Crystal  Functional  Remark  Modulus of elasticity [GPa]
amorphous Ta42Hf22Na21Nb15 oxide  ML-r2SCAN+rVV10  a learned potential made the glass  85
amorphous Ti69N22Al9  ML-r2SCAN  a learned potential made the glass; the modulus is about 15% above a fully relaxed glass's  156
Si18.5Al12.2Y6.3O59.2N3.8 glass  ML-r2SCAN+rVV10  a learned potential made the glass  100
amorphous Si73Al23B4 oxynitride with 22% N  ML-r2SCAN+rVV10  a learned potential made the glass  110
Zn-Ti-O glass (cation ratio Zn:Ti = 74:26)  ML-r2SCAN+rVV10  a learned potential made the glass  96
Zr-Sc-Ti-Hf-O glass (cation ratio Zr:Sc:Ti:Hf = 47:22:18:13)  ML-r2SCAN+rVV10  a learned potential made the glass  138
Y-Hf-Al-O glass (cation ratio Y:Hf:Al = 46:38:16)  ML-r2SCAN+rVV10  a learned potential made the glass  130
amorphous P58C42 at 1.719 g/cm³  ML-r2SCAN+rVV10  a learned potential made the glass  72
cobalt-iron-boron glass (57 at.% Co, 23 at.% Fe and 20 at.% B)  ML-r2SCAN  a learned potential made the glass; the modulus is about 15% above a fully relaxed glass's  181
Si-Ba-B-O glass (cation ratio Si:Ba:B = 47:42:11)  ML-r2SCAN+rVV10  a learned potential made the glass  49
amorphous Si87Y13 oxynitride with 72% N  ML-r2SCAN+rVV10  a learned potential made the glass  185
germanium-tellurium-sulfur glass (35 at.% Ge, 10 at.% Te and 55 at.% S)  ML-r2SCAN+rVV10  a learned potential made the glass  19
amorphous Y62Te38 oxide  ML-r2SCAN+rVV10  a learned potential made the glass  75
amorphous Cu91La9 oxynitride with 68% N  ML-r2SCAN+rVV10  a learned potential made the glass  68
Ta7Zr3 glass  ML-r2SCAN  a learned potential made the glass; the modulus is about 15% above a fully relaxed glass's  102
amorphous Nb43Ca40C17 at 2.464 g/cm³  ML-r2SCAN+rVV10  a learned potential made the glass  55
amorphous Zr71Se23Ge6 oxide  ML-r2SCAN+rVV10  a learned potential made the glass  102
amorphous Cu68La32 oxide  ML-r2SCAN+rVV10  a learned potential made the glass  73
Si-La-B-Sc-O glass (cation ratio Si:La:B:Sc = 40:29:19:12)  ML-r2SCAN+rVV10  a learned potential made the glass  73
amorphous Si83Na9Mo8 oxide  ML-r2SCAN+rVV10  a learned potential made the glass  60
germanium-arsenic-selenium-sulfur glass (54 at.% Ge, 13 at.% As, 13 at.% Se and 20 at.% S)  ML-r2SCAN+rVV10  a learned potential made the glass  45
(Ti0.57Zr0.43)O2 glass  ML-r2SCAN+rVV10  a learned potential made the glass  131
amorphous Bi71Si21Ti8 oxide  ML-r2SCAN+rVV10  a learned potential made the glass  53
lead-arsenic-selenium glass (40 at.% Pb, 15 at.% As and 45 at.% Se)  ML-r2SCAN+rVV10  a learned potential made the glass  23